Estimated by a model fitted to DFT

## HfZrO4 (Pc), Na on Zr's site next to P on Hf's site, an ordered alloy
ML-predicted HSE06 hybrid DFT results
pairing energy for neutral defects (isolated defects minus complex): 4.73 eV

## Si2N2O (Cmc21), Cu on Si's site next to Sr on Si's site
ML-HSE06 hybrid DFT results
pairing energy for (Cu_{Si}-Sr_{Si}) (q = 0) formed from Cu_{Si} (q = 0) + Sr_{Si} (q = 0) (isolated defects minus complex): 1.69 eV

## wurtzite GaN, interstitial barium diffusion, 2+ charge state
ML-predicted HSE06 hybrid DFT results
migration barrier: 1.14 eV

## monoclinic HfO2 (P21/c), niobium–indium complex (Nb_{Hf}–In_{Hf})
ML-HSE06 hybrid DFT results
pairing energy for (In_{Hf}-Nb_{Hf}) (q = 0) formed from In_{Hf} (q = -1) + Nb_{Hf} (q = +1) (isolated defects minus complex): 0.34 eV

## rutile SnO2, scandium–fluorine complex (Sc_{Sn}–F_{O})
ML-predicted HSE06 hybrid DFT results
pairing energy for (F_{O}-Sc_{Sn}) (q = 0) formed from F_{O} (q = +1) + Sc_{Sn} (q = -1) (isolated defects minus complex): 0.84 eV

## θ-Al2O3, interstitial sulfur diffusion, 2+ charge state
estimated HSE06 hybrid DFT results
migration barrier: 0.77 eV

## SiC (F-43m), Cu migration by the vacancy mechanism, 3C, on C's site, paired with a vacancy of C, charge +1
ML-estimated r2SCAN meta-GGA results
migration barrier: 4.43 eV

## rhombohedral LaAlO3 (R-3c), Sb on La's site next to Si on Al's site
surrogate HSE06 hybrid DFT results
pairing energy for neutral defects (isolated defects minus complex): 0.82 eV

## diamond cubic Si (Fd-3m), O on Si's site next to Sb on Si's site
ML-predicted HSE06 hybrid DFT results
pairing energy for (O_{Si}-Sb_{Si}) (q = 0) formed from O_{Si} (q = -1) + Sb_{Si} (q = +1) (isolated defects minus complex): 1.53 eV

## α-quartz GeO2, interstitial sulfur diffusion, 2- charge state
ML-r2SCAN meta-GGA results
migration barrier: 0.47 eV

## cubic CaF2 (Fm-3m), oxygen–aluminum complex (O_{F}–Al_{Ca})
ML-estimated HSE06 hybrid DFT results
pairing energy for EF at midgap (isolated defects minus complex): 1.42 eV

## baddeleyite (ZrO2), carbon–fluorine complex (C_{i}–F_{O})
estimated HSE06 hybrid DFT results
pairing energy for EF at the CBM (isolated defects minus complex): 0.76 eV

## CuAu-I ordered In0.5Ga0.5As (P-4m2), beryllium–sodium complex (Be_{i}–Na_{In}), ordered alloy structure
ML-predicted HSE06 hybrid DFT results
pairing energy for (Na_{In}-Be_{i}) (q = 0) formed from Na_{In} (q = -2) + Be_{i} (q = +2) (isolated defects minus complex): 1.75 eV

## YOF (R-3m), Nb migration by the vacancy mechanism, rhombohedral, on Y's site, paired with a vacancy of Y, charge -1
ML-predicted HSE06 hybrid DFT results
migration barrier: 3.43 eV

## rock-salt TiC, vacancy-assisted diffusion of substitutional magnesium on titanium sites
surrogate r2SCAN meta-GGA results
migration barrier: 4.9 eV

## bixbyite In2O3, tungsten–gallium complex (W_{In}–Ga_{O})
estimated HSE06 hybrid DFT results
pairing energy for (Ga_{O}-W_{In}) (q = +6) formed from Ga_{O} (q = +3) + W_{In} (q = +3) (isolated defects minus complex): -2.1 eV